formula & theory & remark & result \\
\hline
amorphous Si68Sc17Mg15 oxynitride with 15% N & ML-DFT-r2SCAN & a learned potential made the glass & predicted gap with tail states 3.53 eV \\
amorphous Si–Al–Sc–O (18.2 at.% Si, 15.6 at.% Al, 2.5 at.% Sc and 63.6 at.% O) & ML-DFT-r2SCAN & a learned potential made the glass & predicted gap with tail states 4.38 eV \\
amorphous Al–La–O (20.8 at.% Al, 19.2 at.% La and 60 at.% O) & ML-DFT-HSE06 & a learned potential made the glass & predicted gap with tail states 5.14 eV \\
amorphous Si–Al–Ti–O–N (19.7 at.% Si, 8.2 at.% Al, 7.9 at.% Ti, 57.8 at.% O and 6.4 at.% N) & ML-DFT-HSE06 & a learned potential made the glass & predicted gap with tail states 3.64 eV \\
amorphous Si–La–O (28.5 at.% Si, 5.8 at.% La and 65.7 at.% O) & ML-DFT-HSE06 & a learned potential made the glass & predicted gap with tail states 5.87 eV \\
amorphous GaGeTe (atomic ratio Ga:Ge:Te = 27:11:62) & ML-DFT-HSE06 & a learned potential made the glass & predicted gap without tail states 1.50 eV \\
amorphous Al–Si–Mg–O (15 at.% Al, 13.4 at.% Si, 11.1 at.% Mg and 60.5 at.% O) & ML-DFT-r2SCAN & a learned potential made the glass & predicted gap with tail states 4.20 eV \\
amorphous Ga20Sb40Se23S17 & ML-DFT-HSE06 & a learned potential made the glass & predicted gap without tail states 1.65 eV \\
amorphous GaGeTeSe (atomic ratio Ga:Ge:Te:Se = 9:37:23:31) & ML-DFT-HSE06 & a learned potential made the glass & predicted gap without tail states 1.62 eV \\
amorphous Si–Ti–Al–O (18.5 at.% Si, 13.1 at.% Ti, 2 at.% Al and 66.3 at.% O) & ML-DFT-HSE06 & a learned potential made the glass & predicted gap with tail states 4.52 eV \\
amorphous GeAsTeS (atomic ratio Ge:As:Te:S = 15:24:34:27) & ML-DFT-HSE06 & a learned potential made the glass & predicted gap without tail states 1.74 eV \\
amorphous Si–Ti–Sr–Al–O (17.7 at.% Si, 8.3 at.% Ti, 6.9 at.% Sr, 3.3 at.% Al and 63.8 at.% O) & ML-DFT-r2SCAN & a learned potential made the glass & predicted gap with tail states 3.38 eV \\